Compound, Method, Remark, Barrier height for holes going from the first layer to the second layer [eV]
"junction between GaAs and GaAs0.9375Sb0.0625, (001) orientation, at the in-plane lattice constant of InP", ML-HSE06+SOC, this method failed a lab check, -0.05
"junction between In0.375Ga0.625As and In0.5Al0.5As0.0625P0.9375, (001) orientation, at the in-plane lattice constant of GaAs", ML-HSE06+SOC, this method failed a lab check, 0.86
In0.5Al0.3125Ga0.1875As/Al0.9375Ga0.0625As0.5625Sb0.4375 on GaAs(001), ML-HSE06+SOC, this method failed a lab check, -0.21
GaAs0.5Sb0.5/Cd0.5625Mg0.4375Se on In0.0625Al0.9375As(001), ML-HSE06+SOC, this method failed a lab check, 1.64
In0.75Al0.25As0.4375P0.5625/In0.8125Al0.1875P on ZnS0.0625Te0.9375(001), ML-HSE06+SOC, this method failed a lab check, 0.12
"junction between GaAs0.9375P0.0625 and AlP, (001) orientation, at the in-plane lattice constant of AlAs0.5P0.5", ML-HSE06+SOC, this method failed a lab check, 1.07
In0.0625Ga0.9375P0.5625Sb0.4375/Ge0.96875Sn0.03125 on Si0.0625Ge0.9375(001), ML-HSE06+SOC, this method failed a lab check, -0.27
Al0.125Ga0.875N/In0.0625Al0.0625Ga0.875N on Al0.625Ga0.375N(0001), ML-HSE06+SOC, this method failed a lab check, -0.16
"junction between In0.6875Ga0.3125As and AlAs0.5Sb0.5, (001) orientation, at the in-plane lattice constant of GaSb", ML-HSE06+SOC, this method failed a lab check, 0.10
In0.5625Al0.0625Ga0.375As/MgS0.4375Se0.5625 on InP(001), ML-HSE06+SOC, this method failed a lab check, 1.95
"junction between In0.5625Al0.1875Ga0.25As0.4375P0.5625 and In0.375Ga0.625As0.625P0.375, (001) orientation, at the in-plane lattice constant of InP", ML-HSE06+SOC, this method failed a lab check, -0.24
"junction between Hg0.6875Zn0.3125Te and CdS0.25Te0.75, (001) orientation, at the in-plane lattice constant of CdTe", ML-HSE06+SOC, this method failed a lab check, 0.42
"junction between In0.625Ga0.375As0.875P0.125 and In0.375Al0.1875Ga0.4375As, (001) orientation, at the in-plane lattice constant of GaP0.625Sb0.375", ML-HSE06+SOC, this method failed a lab check, 0.12
"junction between Zn0.1875Cd0.8125Se and Al0.25Ga0.75Sb, (001) orientation, at the in-plane lattice constant of InP", ML-HSE06+SOC, this method failed a lab check, -1.54
"junction between In0.1875Al0.8125As and InAs, (001) orientation, at the in-plane lattice constant of GaAs0.75P0.25", ML-HSE06+SOC, this method failed a lab check, -0.70
"junction between In0.1875Al0.0625Ga0.75As and In0.625Al0.375As, (001) orientation, at the in-plane lattice constant of GaAs", ML-HSE06+SOC, this method failed a lab check, 0.02
"junction between Zn0.4375Mg0.5625Te and CdS0.3125Te0.6875, (001) orientation, at the in-plane lattice constant of InAs", ML-HSE06+SOC, this method failed a lab check, -0.19
GaAs0.4375Sb0.5625/In0.9375Ga0.0625As on GaSb(001), ML-HSE06+SOC, this method failed a lab check, 0.45
In0.375Ga0.625As0.8125Sb0.1875/In0.8125Al0.1875As0.0625P0.9375 on InP(001), ML-HSE06+SOC, this method failed a lab check, 0.68
"junction between Si0.59375Ge0.40625 and Si0.0625Mg0.9375, (001) orientation, at the in-plane lattice constant of Si0.90625Ge0.09375", ML-HSE06+SOC, this method failed a lab check, 1.00
ZnS0.3125Te0.6875/AlAs0.5P0.5 on GaAs(001), ML-HSE06+SOC, this method failed a lab check, 0.65
"junction between AlAs and AlAs0.8125Sb0.1875, (001) orientation, at the in-plane lattice constant of Si0.5625Ge0.4375", ML-HSE06+SOC, this method failed a lab check, -0.40
"junction between In0.8125Ga0.1875P and Zn0.125Cd0.875S, (001) orientation, at the in-plane lattice constant of InP", ML-HSE06+SOC, this method failed a lab check, 0.90
"junction between ZnSe0.375Te0.625 and In0.5625Al0.4375As0.5P0.5, (110) orientation, at the in-plane lattice constant of InP", ML-HSE06+SOC, this method failed a lab check, 0.11